1. PdSi(101) on a HfS3(001) substrate: ML-r2SCAN+rVV10 (remark: this method failed a lab check) work of separation 0.8 J/m²
2. Ga3Se4 (space group #215): ML-r2SCAN+rVV10 estimated band gap 0.0 eV